ML-r²SCAN gives RbBa2FeO6(O2) [P2/m] an enthalpy of formation of -1.57 eV/atom. ML-r²SCAN+rVV10 with HSE06 band edges gives R-3m NiBr2(0001) on Cmce BaSiN2(010) a valence band step from BaSiN2 to NiBr2 of -1.88 eV. ML-r²SCAN+rVV10 with HSE06 band edges predicts that S(Sb) in indium antimonide [P63mc] (remark: further charges may be stable) has a transition level ε(0/1-) measured from the VBM of 0.55 eV. ML-r²SCAN+rVV10 predicts that CdBi2Se4 [Fd-3m] (remark: without LO-TO splitting) has a highest Γ-point phonon frequency of 187 cm⁻¹. ML-r²SCAN predicts that Sc3Nb7VPdRu27 [P-43n] has a G of 110 GPa. ML-r²SCAN+rVV10 with HSE06 band edges predicts that R-3 ZnTiO3(0001) on P3221 SiO2(10-10) has a valence band step from SiO2 to ZnTiO3 of 0.50 eV. ML-r²SCAN predicts that crystalline CrNbC2 on an amorphous Al2O3 substrate, interfacial oxygen 4.5 nm⁻² (remark: a learned potential made the glass; this method failed a lab check) has an effective work function (EWF) of 4.24 eV. ML-r²SCAN+rVV10 predicts that Al2O3–Sc2O3–B2O3–P2O5 glass (43 mol% Al2O3, 33 mol% Sc2O3, 13 mol% B2O3, 11 mol% P2O5) (remark: a learned potential made the glass) has a per-atom formation energy of -3.25 eV/atom. ML-r²SCAN+rVV10 gives Cs4Mg2Si4Te9S3 [P1] an enthalpy of formation of -0.84 eV/atom. ML-r²SCAN gives HfTi3O8 [Pmmm] a bulk modulus B0 of 231 GPa. ML-RPBE predicts that the (10-11) surface of YAl2Si2 [P-3m1] has a CH3 adsorption energy (RPBE) of 0.17 eV. ML-HSE predicts that Mn2CuNSr [P4/mmm] has an enthalpy of formation of -0.34 eV/atom.